Estimated by a model fitted to DFT

Q: What does ML-predicted hybrid DFT (HSE06) give for the C–Mo complex (CGa–MoGa) in wurtzite gallium nitride [P63mc]?
A: The binding energy (positive if they attract) (between neutral defects) is 0.87 eV.

Q: What does surrogate hybrid DFT (HSE06) give for Ca on Ga's site next to interstitial K in zinc-blende GaP [F-43m]?
A: The binding energy (positive if they attract) (between neutral defects) is 2.76 eV.

Task: estimate the ML-estimated hybrid DFT (HSE06) result for the B–H complex (B_Hf–H_i) in monoclinic hafnium oxide (remark: shallow levels aren't counted).
Answer: transition level above valence band (-2/-3) 5.67 eV

Task: estimate the ML-predicted DFT (r2SCAN) result for vacancy-mediated Li diffusion on the Si sublattice in orthorhombic nickel monosilicide.
Answer: migration barrier 1.71 eV

Task: estimate the ML-estimated DFT (r2SCAN) result for vacancy-mediated Ta diffusion on the Zn sublattice in zinc blende ZnSe (doubly negative).
Answer: migration barrier 1.6 eV

Task: estimate the surrogate hybrid DFT (HSE06) result for the Al–Cl complex (AlB–ClN) in c-boron nitride.
Answer: binding energy (positive if they attract) (Fermi level at the valence band's top) -0.06 eV

Task: estimate the ML-hybrid DFT (HSE06) result for the Sb–Cr complex (Sb_Si–Cr_i) in diamond cubic silicon [Fd-3m].
Answer: binding energy (positive if they attract) (Sb_Si(+1) + Cr_i(+1) → Sb_Si–Cr_i(+2)) -0.36 eV

Task: estimate the ML-hybrid DFT (HSE06) result for S_i migration in bulk 2H-tungsten diselenide (singly positive).
Answer: migration barrier 1.02 eV

Task: estimate the ML-hybrid DFT (HSE06) result for the In–Ti complex (InC–TiSi) in 4H-silicon carbide.
Answer: binding energy (positive if they attract) (In_C(0) + Ti_Si(0) → In_C–Ti_Si(0)) 0.77 eV

Q: What does ML-predicted hybrid DFT (HSE06) give for the Ta–Zr complex (TaY–ZrY) in cubic yttrium oxide (remark: shallow levels aren't counted)?
A: The transition level above valence band (+2/+1) is 4.57 eV.

Q: What does ML-estimated hybrid DFT (HSE06) give for the Mn–W complex (MnZr–WZr) in monoclinic HZO [Pc] (ordered alloy structure)?
A: The binding energy (positive if they attract) (Mn_Zr(0) + W_Zr(+2) → Mn_Zr–W_Zr(+2)) is 0.19 eV.

Task: estimate the ML-predicted hybrid DFT (HSE06) result for the N–vacancy complex (NO–VO) in ceria (CeO2) (remark: shallow levels aren't counted).
Answer: transition level above valence band (+7/+6) 0.9 eV

Task: estimate the estimated hybrid DFT (HSE06) result for the Mn–Na complex (MnGa–NaGa) in zinc blende gallium arsenide [F-43m].
Answer: binding energy (positive if they attract) (Fermi level at the conduction band's bottom) -0.54 eV

Task: estimate the ML-hybrid DFT (HSE06) result for the Be–O complex (Be_Ge–O_i) in diamond-cubic germanium.
Answer: binding energy (positive if they attract) (Be_Ge(-2) + O_i(0) + 2 h⁺ → Be_Ge–O_i(0)) 0.5 eV

Task: estimate the ML-predicted hybrid DFT (HSE06) result for C on O's site next to interstitial Sc in cubic Sc2O3 [Ia-3].
Answer: binding energy (positive if they attract) (C_O(-2) + Sc_i(+2) → C_O–Sc_i(0)) 2.21 eV

Task: estimate the surrogate hybrid DFT (HSE06) result for the Zn–vacancy complex (ZnSi–VSi) in α-quartz silica.
Answer: binding energy (positive if they attract) (between neutral defects) 2.68 eV